Approximate values from a learned model for possibly hypothetical materials (not first-principles results)

crystal  functional  remark  predicted optical band gap (Tauc) [eV]
amorphous Zr63La30Ta7 oxide  ML-r²SCAN with HSE06's shift  a learned potential made the glass; this method failed a lab check  5.12
melt-quenched amorphous SnSeS (atomic ratio Sn:Se:S = 6:92:2)  ML-r²SCAN with HSE06's shift  a learned potential made the glass; this method failed a lab check  1.39